# Machine-learning estimates for known or invented materials (not simulated directly)

When Ir4TeB4 [P-1, triclinic] is calculated with ML-r2SCAN, the ρ × λ (best axis) is 20 ×10⁻¹⁶ Ω m².